Values estimated by a neural network for known or invented materials:

ML-r²SCAN with HSE06 band edges run on Ca5Sb3 on Si(111), with segregated Zn (remark: this method failed a lab check) finished: φBn = 0.52 eV
ML-r²SCAN with HSE06 band edges run on Gd3Si5 on top of InGaP2 (110) (remark: this method failed a lab check; 4f levels left out) finished: φBn = 0.71 eV
ML-r²SCAN with HSE06 band edges run on RhBi2 on SiGe(110) (remark: this method failed a lab check) finished: φBn = 0.76 eV
ML-r²SCAN with HSE06 band edges run on Ta3B4 on 6H-SiC(000-1) (remark: this method failed a lab check) finished: φBn = 0.68 eV
ML-r²SCAN with HSE06 band edges run on LaZn5 on AlN(000-1) (remark: this method failed a lab check) finished: φBn = 2.91 eV
ML-r²SCAN with HSE06 band edges run on PdGe on GaN(000-1) (remark: this method failed a lab check) finished: φBn = 1.33 eV
ML-r²SCAN with HSE06 band edges run on Y3Si5 on AlGaN2(0001) (remark: this method failed a lab check) finished: φBn = 1.28 eV
ML-r²SCAN with HSE06 band edges run on NbIr on AlAs(110) (remark: this method failed a lab check) finished: φBn = 0.74 eV
ML-r²SCAN with HSE06 band edges run on MoNi3 on top of diamond (100) (remark: this method failed a lab check) finished: φBn = 4.36 eV
ML-r²SCAN with HSE06 band edges run on HfMo2 on top of Si (100), with segregated Se (remark: this method failed a lab check) finished: φBn = 0.29 eV
ML-r²SCAN with HSE06 band edges run on Ta2Co on top of GaN (000-1) (remark: this method failed a lab check) finished: φBn = 0.81 eV
ML-r²SCAN with HSE06 band edges run on PtGe on top of ZnO (000-1) (remark: this method failed a lab check) finished: φBn = 0.15 eV
ML-r²SCAN with HSE06 band edges run on IrGa on GaN(10-10) (remark: this method failed a lab check) finished: φBn = 1.05 eV
ML-r²SCAN with HSE06 band edges run on Rh2Ge on top of AlAs (001) (remark: this method failed a lab check) finished: φBn = 0.94 eV
ML-r²SCAN with HSE06 band edges run on MgPd on top of Ga2AsSb (001) (remark: this method failed a lab check) finished: φBn = 0.06 eV
ML-r²SCAN with HSE06 band edges run on ScB12 on Ge(001) (remark: this method failed a lab check) finished: φBn = 0.45 eV
ML-r²SCAN with HSE06 band edges run on HfNi2Ga on GaN(0001) (remark: this method failed a lab check) finished: φBn = 0.59 eV
ML-r²SCAN with HSE06 band edges run on Pt2Ge on top of InGaAs2 (001) (remark: this method failed a lab check) finished: φBn = 0.06 eV
ML-r²SCAN with HSE06 band edges run on TaRu on top of F-terminated diamond (100) (remark: this method failed a lab check) finished: φBn = 0.84 eV
ML-r²SCAN with HSE06 band edges run on TaNi2Ga on top of ZnO (10-10) (remark: this method failed a lab check) finished: φBn = -0.16 eV
ML-r²SCAN with HSE06 band edges run on Ni5Ga3 on top of SiGe (110) (remark: this method failed a lab check) finished: φBn = 0.65 eV
ML-r²SCAN with HSE06 band edges run on Sc3CoC4 on GaN(000-1) (remark: this method failed a lab check) finished: φBn = 0.46 eV
ML-r²SCAN with HSE06 band edges run on ZrGa2 on top of GaAs (100) (remark: this method failed a lab check) finished: φBn = 0.51 eV
ML-r²SCAN with HSE06 band edges run on VNi2 on Si(111), with segregated Se (remark: this method failed a lab check) finished: φBn = 0.45 eV
ML-r²SCAN with HSE06 band edges run on NiSb2 on α-Ga2O3(11-20) (remark: this method failed a lab check) finished: φBn = 1.00 eV
ML-r²SCAN with HSE06 band edges run on Hf3Rh5 on top of c-BN (110) (remark: this method failed a lab check) finished: φBn = 2.85 eV
ML-r²SCAN with HSE06 band edges run on YCo5 on top of Ge (110) (remark: this method failed a lab check) finished: φBn = 0.50 eV
ML-r²SCAN with HSE06 band edges run on Mo2B on top of InP (100) (remark: this method failed a lab check) finished: φBn = 0.37 eV
ML-r²SCAN with HSE06 band edges run on ZrW2 on GaN(000-1) (remark: this method failed a lab check) finished: φBn = 0.42 eV
ML-r²SCAN with HSE06 band edges run on ScIr on Si(111), with segregated F (remark: this method failed a lab check) finished: φBn = 0.34 eV
ML-r²SCAN with HSE06 band edges run on V2AlC on β-Ga2O3(-201) (remark: this method failed a lab check) finished: φBn = -0.27 eV
ML-r²SCAN with HSE06 band edges run on Sc3Si5 on top of SiGe (110) (remark: this method failed a lab check) finished: φBn = 0.64 eV